Estimates, from a fitted model

Columns: ML-estimated band gap energy [electron volts]; ML-estimated total thermal conductivity [W/(cm K)]; ML-estimated volume per atom [Å³]
RbCeGeSe4 | 2.08 0.008 30.5
Cs2AgBiBr0.81I5.19 | 1.97 0.0028 42.3
Be0.75Zn2.25N2 | 2.05 0.066 10.44
InAs0.83P0.17 | 0.52 0.10 27.4
SeI4 | 1.20 0.0062 40.2
Na2Hg(GeSe3)2 | 2.19 0.0063 26.9
Li2CdSn0.85Ge0.15S4 | 2.89 0.031 22.3
SiS1.97Te0.03 | 3.26 0.053 24.8